Neural-network predictions for materials that may not exist

* melt-quenched amorphous HfO2–TiO2–Al2O3 (54.9 mol% HfO2, 41.5 mol% TiO2, 3.6 mol% Al2O3): ML-r²SCAN+rVV10 (remark: a learned potential made the glass) Young's modulus 139 GPa